Surrogate-model predictions

| formula | method | remark | separation work [J/m^2] |
|---|---|---|---|
| film of TmMg(100) on Ba2SnO4(001) | estimated r²SCAN+rVV10 | this method failed a lab check: work of separation | 1.6 |
| Fd-3m La2Hf2O7(110) on Pnma LaGaO3(001) | estimated r²SCAN+rVV10 | - | 1.1 |
| film of Se(10-10) on PbS(100) | estimated r²SCAN+rVV10 | - | 0.4 |
| film of cubic BN(110) on GdNbO4(010) | estimated r²SCAN+rVV10 | - | 1.7 |
| film of Mg2NF(001) on RbSmO2(10-11) | estimated r²SCAN+rVV10 | - | 0.5 |
| film of TiSi2(111) [Fddd] on Cu3NbSe4(110) | estimated r²SCAN+rVV10 | this method failed a lab check: work of separation | 0.9 |
| film of Rh(100) on AlB2-type YSi2(11-20) | estimated r²SCAN+rVV10 | - | 4.3 |